Rough figures, taken from calculations and perturbed at random.

This section concerns the AlAs/GaAs0.8125Sb0.1875 heterojunction (substrate: GaAs0.8125Sb0.1875(001)), whose electron barrier from the first layer into the second in approximate HSE06 + SOC is -0.2 eV.
As for the K2MgH4(001)/Nd2O2S(01-11) interface (remark: 4f levels left out), the conduction offset (film less substrate) with approximate r2SCAN+rVV10 with HSE06 band edges comes out at about 0.8 eV.
Approximate r²SCAN puts the partition energy (inside Si less inside Si0.75Ge0.25) for Cu as an interstitial at the interface of Si on Si0.75Ge0.25(001) (1.66×10¹⁴ per cm²) (remark: the alloy is an ordered stand-in) at -0.08 eV.
Using approximate r²SCAN, we find that the migration barrier (in all three dimensions) for diffusion of Cd-site Li via Cd vacancies in zinc-blende CdTe (F-43m, q=-3) (remark: The guest and the vacancy have formal charges of one sign, so they may repel, and be kept together only by the definition) is 0.86 eV.
The predicted segregation energy at the deepest site for Ag-doped Au at 600 K, using approximate r²SCAN, is about -0.2 eV.
Density functional theory with approximate r²SCAN puts the binding energy (positive if they attract) (Be_Ga(0) + N_O(+2) → Be_Ga–N_O(+2)) for Be on Ga's site next to N on O's site in β-Ga2O3 (C2/m) (remark: Be_Ga–N_O(+2) has rearranged away from the named sites; the host may rearrange around Be_Ga–N_O(+2)) at about 1.5 eV.
The predicted partition energy (inside In0.25Ga0.75N less inside GaN) for P_N at the In0.25Ga0.75N/GaN(0001) interface (2.85×10¹⁴ per cm²), using approximate r²SCAN, is about -0.23 eV.
We report the approximate HSE transition level above valence band (0/-2) for B on Ge's site next to B on Si's site in zinc-blende SiGe (F-43m, an ordered alloy) (remark: at or just beyond a band edge in HSE06) as 0.0 eV.
For the V_Si–B_Si center in Si-I, we find the approximate r²SCAN lowest energy found relative to the nearest pair (charge -1, 4.52 Å apart) to be about 0.27 eV.
